This document contains no calculations or measurements, only machine-learned estimates of what each named method would give. Some random noise has been added.

We consider S occupying one Si site where Zn (hcp) meets Si(111) (remark: an idealized interface), for which the estimated r2SCAN segregation energy (minimum dopant energy over interface sites minus its energy within the semiconductor) is -2.5 eV.
The estimated HSE06 pair stabilization energy (energy saved by combining two neutral defects into a neutral complex) for La at a site normally held by Si and In on the Ge sublattice in adjacent positions in the SiGe lattice is 1.0 eV.
System: WS2 (P63/mmc) with an empty W lattice site sitting right next to the B_i defect; functional: estimated HSE06; binding energy (cost of moving the two defects far apart, all species neutral): 4.0 eV.
For the In-on-Ge substitution in the interfacial region of Co/Ge(110) (remark: an idealized interface), the segregation energy (negative when the best interface site is more stable than a site inside the semiconductor) at the estimated r2SCAN level of theory is -1.6 eV.
For the relaxed work of separation for the interface between Pt(001) and WO3(010) (monoclinic tungsten trioxide structure) containing B at a coverage of 0.88 ML (remark: this method failed a lab check: a work of adhesion's change between two substrates), the estimated r2SCAN+rVV10 value is about 1.05 J/m².
If estimated HSE06 is used for a complex of Cr at an interstitial site and the Co_i defect at nearest-neighbour separation in GeO2 (P3121), the resulting complex binding energy (sum of the two neutral formation energies minus that of the neutral pair) is 1.8 eV.
Within the estimated r2SCAN approximation, the dopant segregation energy (best interface site relative to the semiconductor interior, negative if the interface is preferred) for one Sc atom in an interstitial position at the interface of TiAl on Si(001) (remark: an idealized interface) takes the value -3.0 eV.
For the nearest-neighbour pair of O substituting for C and the Ta_Si substitutional defect in SiC (F-43m), we find the estimated HSE06 neutral-state binding energy to be 0.68 eV.
The estimated r2SCAN+rVV10 functional places the relaxed work of separation (impurity left on the energetically preferred surface) for a film of Pt(001) on HfSiO4(100) (zircon structure) with 2.6e14 atoms/cm² of S at the interface (remark: this method failed a lab check: a work of adhesion's change between two substrates) at 0.60 J/m².
Property: interfacial work of separation; system: Y(0001) deposited over 9.9 atoms/nm² of Cl on YF3(010) (β-YF3 structure) (remark: not checked against measurements); estimated r2SCAN value: 0.2 J/m2.
For the trap binding energy (last interstitial only, all species neutral, positive if trapped) of the complex formed when a single N interstitial joins a complex of one vacancy and four C on adjoining lattice sites in silicon, estimated HSE06 yields 1.8 eV.
System: Ag(001) on Al-ended 211 MAX-type Ti2AlN(0001) with 0.18 ML of Cl trapped beneath the film (remark: not checked against measurements); functional: estimated r2SCAN; relaxed adhesion energy (work per area to split the interface, minimized over which surface keeps the impurity): 1.26 J/m2.
The estimated HSE06 data give the neutral complex binding energy for the 1NN complex of an extra Cr atom between lattice sites with a single Mg atom replacing Si in SiGe, ordered as zinc blende (the real alloy is random) as about 1.57 eV.
We consider substitutional Cu on the Si site adjacent to the C-on-Si substitution in HfSiO4 (remark: all defects neutral), for which the estimated HSE06 pairwise binding energy is 0.7 eV.
With the estimated HSE06 functional, the pair binding energy (energy of the isolated neutral defects minus that of the neutral pair) for the V_In defect in the first coordination shell of the Ti-on-Ga substitution in InGaZnO4 (P2/m) works out to 2.1 eV.
Entry for baddeleyite-type HfO2(001) coated with Ag(111), with 3.2e14 atoms/cm² of Mn at the boundary (remark: not checked against measurements): estimated r2SCAN impurity-modified work of separation = about 0.9 J/m².
